| compound | symmetry | case | method | remark | result |
|---|---|---|---|---|---|
| CaCd3O4 | Cm | Cd(i) | ML-DD-RSH-CAM | further charges may be stable | transition level ε(+1/0) measured from the VBM 2.9 eV |
| Fm-3m SrO(100) on P6/mmm AlB2(10-11), fit 3 | - | - | ML-r2SCAN+rVV10 | this method failed a lab check | work of interfacial separation 1.0 J/m^2 |
| RuSi4Ti2 | R3m | - | ML-DFT (PBEsol) | - | predicted E_gap 0.0 eV |
| Ag5InRu2SSe3 | Cc | - | ML-DFT (r2SCAN) | - | formation energy from the elements -0.2 eV atom⁻¹ |
| Al2Pd9Zr | P4/mmm | - | ML-DFT (r2SCAN) | - | Drude plasma frequency 3.5 eV |
| Nb2RuIr3 | Cmmm | (131) surface | ML-RPBE | - | RPBE ΔE_ads(*N) -1.1 eV |
| Cd (10-10)/monolayer SnSe junction | - | - | ML-r2SCAN+rVV10 | - | unrelaxed separation energy per unit area 0.6 J/m^2 |
| CoInLa3 | Pm-3m | pair of In_La and La_In antisite defects, charge: 0 | ML-DFT (r2SCAN) | - | total energy change on exchanging the positions of two nearby atoms 1.6 eV |
| CaScAgSeS2 | Cmcm | - | ML-hybrid DFT (HSE06) | - | predicted E_gap 1.9 eV |
| AsBa4BiI2 | P2/m | - | ML-r2SCAN+rVV10 | - | effective mass of electrons 0.4 m_e |
| Al2O4V | Imma | - | ML-DFT (r2SCAN) | - | direction-averaged coefficient of linear thermal expansion (CLTE) at 300 K 5 ppm/°C |
| HfN5V5 | C2/m | Hf–V exchange defect, charge: 0 | ML-DFT (r2SCAN) | - | total energy change on exchanging the positions of two nearby atoms 0.2 eV |